orthorhombic Zr3Mn2P2O15 [Pnma] | ML-r2SCAN+U | direction-averaged coefficient of linear thermal expansion (CLTE) at 300 K: 2.8 ppm/°C
amorphous S83Sn13Zr4 oxide | ML-r2SCAN+rVV10 (remark: a learned potential made the glass) | mass density: 3.28 g cm⁻³